Estimated by a model fitted to DFT

Calculations on BaH$_2$(001) (Pnma) grown on HoN(100) (Fm-3m) with ML-r2SCAN+rVV10 yield a work of separation per unit area of 0.76 J m⁻².

With ML-r2SCAN+rVV10, we obtain for MnSb(10-10) (P6$_3$/mmc) grown on RhSi(110) (P2$_1$3) a work of separation per unit area of 1.85 J m⁻².

With ML-r2SCAN+rVV10, we obtain for Cmc21 Ca3Ti2O7(110) on Pna21 MgSiN2(010) a work of separation per unit area of 2.09 J m⁻².

With ML-r2SCAN+rVV10, we obtain for NbN(100) (Fm-3m) grown on YN(100) (Fm-3m) (remark: this method failed a lab check: work of separation) a work of separation per unit area of 1.15 J m⁻².

With ML-r2SCAN+rVV10, we obtain for TiC(100) (Fm-3m) grown on MoSi$_2$(001) (I4/mmm) a work of separation per unit area of 4.37 J m⁻².

Calculations on Pd$_3$Sn(111) (Pm-3m) grown on Ba$_5$Nb$_4$O$_{15}$(0001) (P-3m1) with ML-r2SCAN+rVV10 (remark: this method failed a lab check: work of separation) yield a work of separation per unit area of 0.82 J m⁻².

With ML-r2SCAN+rVV10, we obtain for VH$_2$(111) (Fm-3m) grown on PrPt$_2$(110) (Fd-3m) a work of separation per unit area of 2.44 J m⁻².

With ML-r2SCAN+rVV10, we obtain for C2/c Ta6S(001) on P42/nmc ZrO2(100) (remark: this method failed a lab check: work of separation) a work of separation per unit area of 2.64 J m⁻².

With ML-r2SCAN+rVV10, we obtain for Y$_3$TaO$_7$(010) (C222$_1$) grown on CaWO$_4$(001) (I4$_1$/a) a work of separation per unit area of 1.46 J m⁻².

With ML-r2SCAN+rVV10, we obtain for Pd$_2$B(110) (Pnnm) grown on Cu(110) (Fm-3m) a work of separation per unit area of 3.16 J m⁻².

With ML-r2SCAN+rVV10, we obtain for YZn(111) (Pm-3m) grown on Ti$_3$AlC(111) (Pm-3m) a work of separation per unit area of 3.06 J m⁻².

With ML-r2SCAN+rVV10, we obtain for LaTe(100) (Fm-3m) grown on SrMg$_2$N$_2$(0001) (P-3m1) (remark: this method failed a lab check: work of separation) a work of separation per unit area of 0.87 J m⁻².

With ML-r2SCAN+rVV10, we obtain for Pm-3m MgPd(110) on Pm-3m PdCu3(111) a work of separation per unit area of 3.01 J m⁻².

Calculations on SrCaGe(100) (Pnma) grown on GaN(110) (F-43m) with ML-r2SCAN+rVV10 yield a work of separation per unit area of 1.53 J m⁻².

Calculations on Ti$_2$InN(0001) (P6$_3$/mmc) grown on CaAl$_4$O$_7$(100) (C2/c) with ML-r2SCAN+rVV10 (remark: this method failed a lab check: work of separation) yield a work of separation per unit area of 2.26 J m⁻².

With ML-r2SCAN+rVV10, we obtain for LaNi$_2$(111) (Fd-3m) grown on Co$_2$AlSi$_2$(0001) (P-3m1) a work of separation per unit area of 2.82 J m⁻².

With ML-r2SCAN+rVV10, we obtain for TaC(100) (Fm-3m) grown on Mo(110) (Im-3m) a work of separation per unit area of 3.77 J m⁻².

Calculations on Ir(111) on diamond-structured C(110) with ML-r2SCAN+rVV10 (remark: this method failed its lab check) yield an interface separation energy of 4.67 J m⁻².

With ML-r2SCAN+rVV10, we obtain for CuAl$_2$(110) (I4/mcm) grown on SrMg(110) (Pm-3m) a work of separation per unit area of 1.81 J m⁻².

With ML-r2SCAN+rVV10, we obtain for I-42m Cu2CdSiTe4(001) on Fdd2 Ba3P4(100) a work of separation per unit area of 0.69 J m⁻².

With ML-r2SCAN+rVV10, we obtain for RbCaF$_3$(110) (Pm-3m) grown on AlSb(100) (F-43m) a work of separation per unit area of 0.72 J m⁻².

With ML-r2SCAN+rVV10, we obtain for TiO(20-1) (C2/m) grown on NbIr(110) (P4/mmm) a work of separation per unit area of 3.52 J m⁻².

Calculations on P63/mmc Hf(0001) on Im-3m Ta(110) with ML-r2SCAN+rVV10 yield a work of separation per unit area of 4.32 J m⁻².

With ML-r2SCAN+rVV10, we obtain for Fe$_3$Al$_2$Si$_4$(001) (Cmcm) grown on Mg$_2$NF(101) (I4$_1$/amd) (remark: this method failed a lab check: work of separation) a work of separation per unit area of 1.47 J m⁻².